# Machine-learning estimates for known or invented materials (not first-principles results)

Calculations on triclinic Ru7OsCo7AcBa8O40 (P1) with ML-r²SCAN+U and HSE06 yield an ε(0) of 19.9.

Calculations on orthorhombic VKO3 (Pbcn) with ML-r²SCAN+U and HSE06 yield an ε(0) of 7.3.

With ML-r²SCAN and r²SCAN+rVV10, we obtain for monoclinic ordered K0.6Rb0.4Te0.5Se1.5 (P2_1) an ε(0) of 9.9.

Calculations on triclinic CsGdC2O6 (P-1) with ML-r²SCAN and HSE06 yield an ε(0) of 8.0.

Calculations on monoclinic Al12CaTeSe4O17 (Pm) with ML-DFT-r2SCAN yield an ε(0) of 9.9.

With ML-DFT-r2SCAN, we obtain for monoclinic TmAgC2O6 (C2/c) an ε(0) of 9.1.

With ML-r²SCAN+U and HSE06, we obtain for triclinic VInO3 (P-1) an ε(0) of 16.7.

With ML-DFT-r2SCAN, we obtain for Cs4U3SnGe3RuO21 (R-3m) an ε(0) of 13.2.

With ML-r²SCAN+U and HSE06, we obtain for triclinic SbCrGeF6 (P1) an ε(0) of 10.1.

With ML-r²SCAN+U and HSE06, we obtain for orthorhombic CoK3O4 (Pmmn) an ε(0) of 7.7.

With ML-r²SCAN and r²SCAN+rVV10, we obtain for CH3MgO3 (Pna21) an ε(0) of 4.66.

With ML-r²SCAN+U, with HSE06's ε∞, we obtain for orthorhombic NiSb2N4 (Imma) an ε(0) of 14.9.

Calculations on orthorhombic SrGaO4B (Pnma) with ML-DFT-r2SCAN yield an ε(0) of 8.4.

With ML-DFT-r2SCAN, we obtain for tetragonal ordered ZnTe0.2S0.8 (I-4m2) an ε(0) of 9.2.

Calculations on orthorhombic Ga2Al4Sr2S11 (Cccm) with ML-r²SCAN and r²SCAN+rVV10 yield an ε(0) of 8.7.

With ML-DFT-r2SCAN, we obtain for orthorhombic As2O5 (Pmmn) an ε(0) of 9.7.

Calculations on monoclinic Sr4DyO10B3 (Cm) with ML-DFT-r2SCAN yield an ε(0) of 10.5.

Calculations on LaInS3 (Pnma) with ML-r²SCAN and r²SCAN+rVV10 yield an ε(0) of 22.3.

Calculations on monoclinic TiHf5Ba6O18 (C2/m) with ML-DFT-r2SCAN yield an ε(0) of 68.

With ML-r²SCAN and HSE06, we obtain for monoclinic ordered GeSe0.875S0.125 (Cc) an ε(0) of 18.0.

With ML-DFT-HSE06, we obtain for orthorhombic Al16ScN17 (Cmc2_1) an ε(0) of 8.7.

Calculations on orthorhombic Si3GeH9C7SeBr3 (I2_12_12_1) with ML-r²SCAN and r²SCAN+rVV10 yield an ε(0) of 4.83.

With ML-DFT-r2SCAN, we obtain for monoclinic UPb2TeO8 (P2_1/c) an ε(0) of 22.5.

Calculations on monoclinic LuSeO4 (P2/c) with ML-r²SCAN+U, with HSE06's ε∞ yield an ε(0) of 13.7.